Machine-learning estimates, not calculations

With ML-predicted r2SCAN+rVV10, we obtain for I4/mmm NbGa3(001) on I4/m Zr5Te4(100) an interface separation energy of 1.2 J m-2.
Calculations on Fm-3m TiN(100) on Pm-3m FeRh(100) with ML-predicted r2SCAN+rVV10 yield an interface separation energy of 4 J m-2.